Estimates for ideal, clean interfaces

| formula | theory | remark | ideal work of separation (W_sep) [J/m²] |
|---|---|---|---|
| film of cubic SrHg(111) on hexagonal C(0001) | ML-estimated r²SCAN+rVV10 | - | 0.63 |
| film of tetragonal Ba3In2O6(001) on cubic VFeSb(110) | ML-estimated r²SCAN+rVV10 | - | 1.15 |
| film of face-centered cubic Au(111) on cubic TmAu(110) | ML-estimated r²SCAN+rVV10 | - | 2.79 |
| film of rhombohedral CaCN2(11-20) on columbite-type CaNb2O6(100) | ML-estimated r²SCAN+rVV10 | - | 1.24 |
| film of hexagonal YSi2(10-11) on trigonal IrGe4(0001) | ML-estimated r²SCAN+rVV10 | - | 2 |
| film of C49 HfGe2(010) on α-Bi2Ti4O11(100) | ML-estimated r²SCAN+rVV10 | this method failed a lab check: work of separation | 0.89 |
| film of tetragonal Sr2Nb5O9(001) on hexagonal KSnAs(10-10) | ML-estimated r²SCAN+rVV10 | this method failed a lab check: work of separation | 0.75 |
| film of hexagonal LaGa2(10-11) on body-centered cubic Mo(110) | ML-estimated r²SCAN+rVV10 | - | 3.12 |
| film of cubic SrMg(100) on cubic NaBr(100) | ML-estimated r²SCAN+rVV10 | this method failed a lab check: work of separation | 0.43 |
| film of CsCl-type TiRe(110) on cubic TaN(100) | ML-estimated r²SCAN+rVV10 | - | 4.09 |
| Fm-3m PbS(110) on P63/mmc MoSe2(0001) | ML-estimated r²SCAN+rVV10 | - | 0.41 |
| film of face-centered cubic Pd(111) on rhombohedral BaSiF6(11-20) | ML-estimated r²SCAN+rVV10 | this method failed a lab check: work of separation | 0.42 |